Surrogate-model predictions

Within ML-estimated r²SCAN+rVV10, P4/mmm NbIr(101) on Cmcm HfSi2(010) is found to have a W_sep of 4.2 J/m2. Within ML-estimated r²SCAN+rVV10, orthorhombic Hf3AlN (001)/rhombohedral RbHoO2 (10-14) (remark: this method failed a lab check: work of separation) is found to have a W_sep of 1.7 J/m2. cubic CoSi2 (111)/rhombohedral Bi (01-12) was studied in ML-estimated r²SCAN+rVV10, where its W_sep equals 1.5 J/m2. hexagonal NbSi2 (0001)/bcc Na (100) was studied in ML-estimated r²SCAN+rVV10, where its W_sep equals 1.1 J/m2. hexagonal YGa2 (0001)/AuCu3-type TmIn3 (111) was studied in ML-estimated r²SCAN+rVV10, where its W_sep equals 2.1 J/m2. Within ML-estimated r²SCAN+rVV10, tetragonal Mo5Si3 (100)/C15 YNi2 (100) is found to have a W_sep of 4 J/m2. Within ML-estimated r²SCAN+rVV10, Fm-3m Pt(100) on P21/m HfSe3(001) (remark: this method failed a lab check: work of separation) is found to have a W_sep of 1.7 J/m2. Within ML-estimated r²SCAN+rVV10, antiperovskite Ti3InN (111)/cubic PdCu3 (110) is found to have a W_sep of 3.8 J/m2. I4/mmm TiGa3(101) on Pnma CuSbS2(001) was studied in ML-estimated r²SCAN+rVV10 (remark: this method failed a lab check: work of separation), where its W_sep equals 1.4 J/m2. Within ML-estimated r²SCAN+rVV10, Os (0001) on LaScO3 (100) (remark: this method failed a lab check: a work of adhesion's change between two substrates) is found to have a W_sep of 1.7 J/m2. Within ML-estimated r²SCAN+rVV10, tetragonal Cr5B3 (101)/fcc Pb (100) is found to have a W_sep of 2.3 J/m2. Within ML-estimated r²SCAN+rVV10, bcc W (100)/hexagonal TiSe (10-10) is found to have a W_sep of 3.2 J/m2. trigonal CaMg2Sb2 (10-11)/marcasite-type OsSb2 (010) was studied in ML-estimated r²SCAN+rVV10, where its W_sep equals 0.6 J/m2. Within ML-estimated r²SCAN+rVV10, Pnma LaGaO3(001) on Pnma LaCrO3(100) is found to have a W_sep of 3.3 J/m2. Au(111) on S-ended Ti2SC(0001) (211 MAX structure) was studied in ML-estimated r²SCAN+rVV10 (remark: this method has passed no lab check, and failed one on pairs that react), where its W_sep equals 1 J/m2. cubic Nb3Pt (110)/orthorhombic Zr2Se (100) was studied in ML-estimated r²SCAN+rVV10, where its W_sep equals 2.7 J/m2. P63/mmc Ru(0001) on Pnnm RuAs2(001) was studied in ML-estimated r²SCAN+rVV10 (remark: this method failed a lab check: work of separation), where its W_sep equals 3.5 J/m2. hexagonal Nb3Se4 (10-10)/rhombohedral PdCoO2 (01-12) was studied in ML-estimated r²SCAN+rVV10, where its W_sep equals 1.4 J/m2. Within ML-estimated r²SCAN+rVV10, bcc V (110)/orthorhombic IrGe (001) is found to have a W_sep of 4.4 J/m2. Within ML-estimated r²SCAN+rVV10, Pm-3m NbIr3(111) on R-3 NaBiO3(0001) (remark: this method failed a lab check: work of separation) is found to have a W_sep of 4 J/m2. Within ML-estimated r²SCAN+rVV10, C15 YRh2 (110)/tetragonal HfO2 (001) (remark: this method failed a lab check: work of separation) is found to have a W_sep of 2 J/m2. Cr (110) on MgTiO3 (0001) was studied in ML-estimated r²SCAN+rVV10 (remark: this method failed a lab check: a work of adhesion's change between two substrates), where its W_sep equals 1 J/m2. Within ML-estimated r²SCAN+rVV10, cubic LaSb (100)/cubic BP (111)B (remark: this method failed a lab check: work of separation) is found to have a W_sep of 1.2 J/m2. tetragonal Ir3Si (001)/C15 NdPt2 (100) was studied in ML-estimated r²SCAN+rVV10, where its W_sep equals 4.3 J/m2.